Task: estimate the ML-r2SCAN+rVV10 result for a-La-Si-B-O (cation ratio La:Si:B = 66:20:14) (remark: a learned potential made the glass).
Answer: Young's modulus 76 GPa

Q: What does an ML model of a dielectric-dependent hybrid + SOC give for the β-Al$_{1.25}$In$_{0.25}$Ga$_{0.5}$O$_{3}$/β-(Al$_{0.625}$Ga$_{0.375}$)$_{2}$O$_{3}$ heterojunction on a (001) β-Ga$_{2}$O$_{3}$ substrate (remark: this method failed a lab check)?
A: The hole barrier from the first layer into the second is -0.01 eV.